Values estimated by a neural network for real and hypothetical materials (not first-principles results)

HfTe₂–monolayer WSSe (S side down) interface; ML-r2SCAN+rVV10; unrelaxed work of separation 0.26 J/m²
Mg(101̄0)–monolayer MoSSe (S side down) interface; ML-r2SCAN+rVV10; unrelaxed work of separation 0.71 J/m²
Sb(011̄2)–monolayer MoSi₂N₄ interface; ML-r2SCAN+rVV10; unrelaxed work of separation 0.31 J/m²
monolayer ZrS3 on Pd(100); ML-r2SCAN+rVV10; unrelaxed work of separation 2.33 J/m²
HfSiS–monolayer MoS₂ interface; ML-r2SCAN+rVV10; unrelaxed work of separation 0.30 J/m²
Sb(011̄2)–monolayer ZrS₃ interface; ML-r2SCAN+rVV10; unrelaxed work of separation 0.34 J/m²
monolayer SnSe on AuAl2(111); ML-r2SCAN+rVV10; unrelaxed work of separation 1.16 J/m²
monolayer BiOBr on TaSe2; ML-r2SCAN+rVV10; unrelaxed work of separation 0.23 J/m²
monolayer MoSi2N4 on PtTe; ML-r2SCAN+rVV10; unrelaxed work of separation 0.30 J/m²
Ti(112̄0)–monolayer GeS interface; ML-r2SCAN+rVV10; unrelaxed work of separation 6.35 J/m²
Pb(110)–monolayer MoTe₂ interface; ML-r2SCAN+rVV10; unrelaxed work of separation 0.43 J/m²
Mo(111)–monolayer α-In₂Se₃ (octahedral In down) interface; ML-r2SCAN+rVV10; unrelaxed work of separation 4.28 J/m²
Sb(011̄2)–monolayer WSe₂ interface; ML-r2SCAN+rVV10; unrelaxed work of separation 0.35 J/m²
monolayer SnS2 on VSe2; ML-r2SCAN+rVV10; unrelaxed work of separation 0.24 J/m²
ZrTe₂–monolayer Bi₂Te₃ interface; ML-r2SCAN+rVV10; unrelaxed work of separation 0.25 J/m²
monolayer SnO on Sb(0001); ML-r2SCAN+rVV10; unrelaxed work of separation 0.24 J/m²